Estimated by a model fitted to DFT

Compound; System; Functional; Remark; -1/-2 ionization level above the VBM [eV]
zinc-blende GaP; one Zn atom in place of a host Ga atom next to one Si atom in place of a host P atom; surrogate HSE06; shallow levels aren't counted; 0.6